These calculated values have been blurred a little, so none is exact

Crystal	Symmetry	System	Theory	Remark	Result
4H-SiC	-	vacancy on the C site next to a V_C vacancy	approximate HSE06	-	ε(+2/+1) − E_V 1.38 eV
m-HfO2	-	nearest-neighbour pair of one Ba atom in place of a host Hf atom and the Zr_Hf substitutional defect	approximate HSE06	the host may rearrange around Ba_Hf–Zr_Hf(0)	(0/-2) level measured from the valence band maximum 1.9 eV
zinc-blende InP	F-43m	nearest-neighbor pair of P substituting for In and Be in place of one In atom	approximate HSE06	-	ε(+1/0) above the valence band maximum 0.75 eV
silicon	-	complex of a C_Si substitution and P in place of one Si atom	approximate HSE06	-	0/-1 thermodynamic level (from VBM) 1.07 eV
corundum (Al2O3)	-	Y substituting for Al next to a single F atom replacing O	approximate HSE06	-	+1/-1 ionization level above the VBM 7.49 eV
wurtzite AlN	-	N vacancy as a nearest neighbour of substitutional O on the N site	approximate HSE06	-	location of ε(+2/+1) above the valence band edge 3.8 eV
α-quartz SiO2	P3221	S on O's site next to Zr on Si's site	approximate HSE06	some electrons of S_O–Zr_Si(-2) may be the host's own	ε(-1/-2) − E_V 6.58 eV
CaF2	Fm-3m	La atom occupying a Ca site	approximate HSE06	-	+1/0 level relative to the VBM 8.57 eV
monoclinic ZrO2	-	Nb on Zr's site next to a vacancy of O	approximate HSE06	-	transition level above valence band (-2/-3) 5.23 eV
hexagonal GaN	-	substitutional arsenic on the nitrogen sublattice paired with scandium replacing a gallium atom	approximate HSE06	-	+2/+1 ionization level above the VBM -0.08 eV